* DyBi3O6 in No. 206: ML-r²SCAN with independent particles and HSE06's gap Abbe no. 16.8
* RbTlIn2Sn4Br12 in No. 18: ML-r²SCAN+rVV10 shifted to the HSE06 gap Abbe no. 9.1
* Rb2SrCaGa2F12 in P1: ML-r²SCAN shifted to the HSE06 gap Abbe no. 103
* BaBe(VO4)F in No. 9: ML-r²SCAN shifted to the HSE06 gap Abbe no. 34.4
* CrSeO4 in No. 82: ML-r²SCAN+U shifted to the HSE06 gap Abbe no. 23.1
* FrTlBeH4 in No. 63: ML-r²SCAN shifted to the HSE06 gap Abbe no. 13.1
* HfGeO4 in I-4m2: ML-r²SCAN shifted to the HSE06 gap Abbe no. 52.0
* GdNi(SeO4)(OH)3 in No. 62: ML-r²SCAN+U shifted to the HSE06 gap Abbe no. 51.1
* Ba7Sr32NiO40 in No. 13: ML-r²SCAN shifted to the HSE06 gap Abbe no. 37.6
* Na3Sn2PaS6 in No. 1: ML-r²SCAN+rVV10 shifted to the HSE06 gap Abbe no. 7.8
* Cs2ZrS3O12 in No. 15: ML-r²SCAN shifted to the HSE06 gap Abbe no. 54.6
* Sc2TiZnSe3O3 in P-1: ML-r²SCAN+U shifted to the HSE06 gap Abbe no. 7.6